ML estimates for known or invented materials:

We ran ML-DD-RSH-CAM on a vacancy on the fluorine sublattice (V$_{\mathrm{F}}$) in Ca$_2$SeF$_2$ in I4/mmm (remark: further charges may be stable) and found that its (0/1−) CTL above the VBM is 3.9 eV.
When a silicon dopant on a nitrogen site (Si$_{\mathrm{N}}$) in Sr$_3$P$_6$O$_6$N$_8$ in P$\bar{3}$ is calculated with ML-DFT-HSE06 (remark: further charges may be stable), the (0/1−) CTL above the VBM is 3.1 eV.
We ran ML-DFT-HSE06 on a copper-on-sulfur antisite (Cu$_{\mathrm{S}}$) in CuCrTiS$_4$ in P2 (remark: further charges may be stable) and found that its (0/1−) CTL above the VBM is 0.9 eV.
We ran ML-DFT-HSE06 on a nickel dopant on a niobium site (Ni$_{\mathrm{Nb}}$) in KCu$_2$NbSe$_4$ in Ama2 (remark: further charges may be stable) and found that its (0/1−) CTL above the VBM is 0.6 eV.